Surrogate-model predictions for known or invented materials (not first-principles results)

According to ML-r²SCAN, AsSe glass (atomic ratio As:Se = 56:44) (remark: a learned potential made the glass) has a static dielectric constant of 12. According to ML-r2SCAN with HSE06 band edges, Cl_O in La3MoO6 (R-3) (remark: further charges may be stable) has a transition level above valence band (+1/0) of 2.3 eV. At the ML-r²SCAN level, RaPbHf2(BO3)4 (R32) shows a bulk modulus of 121 GPa. At the ML-r2SCAN+rVV10 level, a (11-2)-oriented surface of Cs6Rb4Si6Te15C4 (P-1) shows an ionization energy of 4.2 eV.